# Machine-learning estimates for possibly hypothetical materials

Calculations on AgAsBi₂ in P4mm, No. 99 with ML-r2SCAN yield an ε2 at 1 eV excluding the intraband (Drude) term of 61.
Calculations on SmCoO3 in Pnma (at 300 K) with ML-r²SCAN+U yield a thermal diffusivity of the lattice of 3.12 mm²/s.
With ML-r2SCAN, we obtain for the point defect v_Zn⁰ in SnZn₂ in Pnma, No. 62 (Zn-rich) a formation energy of the unrelaxed defect of 0.456 eV.
With ML-r2SCAN, we obtain for Ga₉In₂Y₃ in Immm, No. 71 a luminous transmittance of a 10 nm thick film of 13.7 %.